Estimates only: a machine-learned model predicted what each named method would give, and no value below is a calculation or measurement. Some random noise has been added.

We consider a defect pair in C with the In_C substitutional defect next to one H atom in place of a host C atom, for which the ML-HSE06 binding energy (drop in energy from two distant neutral defects to one neutral pair) is 6.8 eV.
For Pt(001) bonded to SrHfO3(001) (orthorhombic perovskite structure) with 9.6e14 atoms/cm² of C in between (remark: not checked against measurements), we find the ML-r2SCAN relaxed interfacial work of separation to be 1.0 J/m².
Density functional theory with ML-HSE06 puts the pair binding energy (energy of the isolated neutral defects minus that of the neutral pair) for Bi substituting for Ge and a substitutional Sn atom on neighbouring sites in germanium at 0.5 eV.
What does ML-HSE06 give for the binding energy (neutral pair relative to its separate neutral parts, positive if bound) of the Cu interstitial with the Ru-on-C substitution as its nearest neighbour in C (Fd-3m)? 3.9 eV.
Turning to K2NiF4-type Sr2TiO4(001) coated with CuZn(110), with O at an areal density of 11.1 nm^-2 at the boundary (remark: this method failed a lab check: a work of adhesion's change between two substrates), the ML-r2SCAN+rVV10 relaxed separation work amounts to 1.22 J/m².
Q: What is the ML-HSE06 pairwise binding energy for a single Al interstitial with Mn occupying one Ti site as its nearest neighbour in anatase TiO2 (remark: all defects neutral)? A: about 3.7 eV.
ML-HSE06 predicts the neutral-interstitial binding energy for a vacancy with four In on neighbouring lattice sites in Si (Fd-3m) after capturing vanadium at an interstitial site to be about 1.24 eV.
At the ML-HSE06 level, the pair binding strength (energy by which the neutral pair lies below its separate neutral constituents) for SiGe with interstitial Hf sitting right next to substitutional Cd on the Ge site is about 2.1 eV.
Checked the ML-HSE06 total cluster binding energy for a vacancy whose nearest neighbours include two Ge and one Al in Si (remark: all defects neutral) and got about 2.3 eV.
What does ML-r2SCAN give for the relaxed separation work (lower of the values for leaving the impurity on the film or on the substrate) of Ir(111) bonded to ZnGa2O4(001) (spinel structure) with Si at 10.9 atoms per nm² in between (remark: not checked against measurements)? 0.9 J/m2.
With ML-r2SCAN, the dopant segregation energy (positive if the dopant prefers the semiconductor interior to every interface site) for one Na atom in an interstitial position at an interface site in the Zr5Ge3/SiGe(001) stack (remark: an idealized interface) is about -1.6 eV.
Method: ML-HSE06; property: pair binding energy (energy of the isolated neutral defects minus that of the neutral pair); structure: a pair of adjacent defects in silicon comprising Ba at a site normally held by Si and interstitial Mn; value: about 2.6 eV.
Using ML-r2SCAN, we find that the work of separation (relaxed, with the impurity staying on whichever surface gives the lower energy) for the interface between Co(0001) and HfO2(111) (baddeleyite structure) containing a sheet density of 1.2e15 Cl atoms per cm² (remark: not checked against measurements) is 0.4 J/m².
The ML-HSE06 prediction for the pair dissociation energy (energy needed to split the neutral pair into isolated neutral defects) of a pair of adjacent defects in ZnO (P63mc) comprising the Sb_O substitutional defect and interstitial H is 1.60 eV.
